Surrogate-model predictions

tetragonal TaAs(001) on a cubic BAs(110) substrate by ML-predicted r2SCAN+rVV10 (remark: this method failed a lab check: work of separation) -> work of separation 3.5 J/m2
trigonal La<sub>2</sub>O<sub>3</sub>(0001) on a tetragonal Tb<sub>2</sub>O<sub>2</sub>Te(101) substrate by ML-predicted r2SCAN+rVV10 -> work of separation 1 J/m2
I4/mcm Mo5Ge3(100) on I4/mmm Ca4Bi2O(001) by ML-predicted r2SCAN+rVV10 (remark: this method failed a lab check: work of separation) -> work of separation 1.3 J/m2
hexagonal Hf<sub>3</sub>Al<sub>3</sub>C<sub>5</sub>(0001) on a L12 ThRh<sub>3</sub>(110) substrate by ML-predicted r2SCAN+rVV10 -> work of separation 4.5 J/m2